Estimates, from a fitted model

# ML-estimated band gap energy [eV]; ML-estimated characteristic Debye temperature [K]; ML-estimated energy of formation [eV per atom]
Ge$_{0.12}$Pb$_{0.9}$Se$_{0.88}$S$_{0.1}$ = 0.32 169 -0.45
Te$_{0.97}$O$_{0.03}$ = 0.39 150 -0.05
Sn$_{0.99}$In$_{0.004}$Mo$_{0.016}$Ga$_{0.02}$Te = 0.24 192 -0.29
samarium orthoantimonate (SmSbO$_{4}$) (C2/c, #15) = 4.2 426 -2.67
NbN$_{3}$(SeCl$_{3}$)$_{2}$ = 2.5 160 -0.53
BaNa$_{2}$GeO$_{4}$ = 4.9 364 -2.37
Co$_{11}$H$_{2}$CCl$_{11}$ = 2.0 234 -0.59
Mg2Mn2O10SSr2 = 2.7 454 -2.63